ML-r²SCAN with HSE06 band edges gives a Ca antisite on the Cd site in Sr2Ca3Mg6Cd9O20 (space group Pc) (remark: further charges may be stable) a (+1/0) charge transition level above the VBM of 0.28 eV.